# Predictions of a model fitted to DFT (not calculations)

At the ML-HSE06 + spin-orbit coupling level, AlGaAs (Al content 75%)/In0.8125Al0.0625Ga0.125P grown on GaAs(001) (remark: this method failed a lab check) shows an electron barrier from the first layer into the second of -0.3 eV.
According to ML-r2SCAN meta-GGA, the (100) surface of Lu4C3 (space group I-43d) has an ionization energy of 3.0 eV.
At the ML-HSE06 hybrid DFT level, orthorhombic PuPdLaP3 (space group Cmcm, #63) shows a predicted band gap of 0.0 eV.
At the ML-r2SCAN meta-GGA level, monoclinic Al5Sb3Se3 (space group Cm, #8) (temperature: 300) shows a mean lattice thermal conductivity with one isotope of each element at 300 K by the Boltzmann equation in r2SCAN of 10 W/(m K).
At the ML-r2SCAN meta-GGA level, triclinic Mg4GeN4 (space group P-1, #2) (temp. 300 K) shows an isotopically pure lattice thermal conductivity of 12 W/(m K).
At the ML model of a dielectric-dependent hybrid + spin-orbit coupling level, β-Al0.25In0.5Ga1.25O3/β-(Al0.625Ga0.375)2O3 grown on β-Al0.5In0.25Ga1.25O3(001) (remark: this method failed a lab check) shows an electron barrier from the first layer into the second of 1.2 eV.
At the ML-HSE06 hybrid DFT level, S on the Ba site (S_Ba) in orthorhombic FeMn3Y2Ba2S9 (space group Cmc21, #36) (remark: further charges may be stable) shows a transition level above valence band (+1/0) of 0.3 eV.
According to ML-r2SCAN meta-GGA, monoclinic Be4CuO5 (space group Pc, #7) has a formation energy of -2.5 eV/atom.
According to ML-r2SCAN+rVV10, the Sb (01-12)–1L-GaSe interface has a unrelaxed work of separation of 0.3 J/m².
At the ML-r2SCAN, quasi-harmonic to first order level, monoclinic Sm2Te4O11 (space group C2/c, #15) shows a mean linear thermal expansion at 300 K by r2SCAN of 10 10⁻⁶/K.
At the ML-r2SCAN with HSE06 band edges level, a Si-site vacancy (V_Si) in cubic MgLi2Si (space group P-43m, #215) (remark: further charges may be stable) shows a transition level above valence band (+1/0) of 0.4 eV.
According to ML-r2SCAN meta-GGA, monoclinic Ra2NF (space group Pm, #6) has a static dielectric constant of 28.
At the ML-r2SCAN meta-GGA level, Rh5Ag2Sn (space group I4/mmm) shows a plasma frequency of 3.9 eV.
At the ML-HSE06 hybrid DFT level, tetragonal Ag3Nb2Li3Se8 (space group I4/mmm, #139) shows a predicted band gap of 2.0 eV.
According to ML-HSE06 hybrid DFT, cubic Na3SbS4 (space group I-43m, #217) has an electronic permittivity of 4.3.
According to ML-HSE06 hybrid DFT, LaO2 (space group C2/m) has an electronic permittivity of 3.8.